ML-r2SCAN with HSE06 band edges predicts that a vanadium-on-hafnium substitution in HfO<sub>2</sub> (Pca2<sub>1</sub>) (remark: further charges may be stable) has an acceptor ionization energy (0/-) of 2.7 eV.
ML-DD-RSH-CAM gives N<sub>Se</sub> in Li<sub>4</sub>Sc<sub>3</sub>PuSe<sub>8</sub> (R-3m) (remark: further charges may be stable) an acceptor ionization energy (0/-) of 0.5 eV.